Estimates for ideal, clean interfaces

Calculations on a Nb2Se (001)/Li (100) stack with surrogate r2SCAN+rVV10 yield a work of interfacial separation of 1.2 J/m2.
Calculations on a Gd2BiO2 (101)/MnAs (10-10) stack with surrogate r2SCAN+rVV10 yield a work of interfacial separation of 1.2 J/m2.
With surrogate r2SCAN+rVV10, we obtain for an Au (100)/As2SO6 (001) stack (remark: this method failed a lab check: work of separation) a work of interfacial separation of 0.4 J/m2.
Calculations on a Ti2N (110)/NbAs2 (001) stack with surrogate r2SCAN+rVV10 yield a work of interfacial separation of 4.5 J/m2.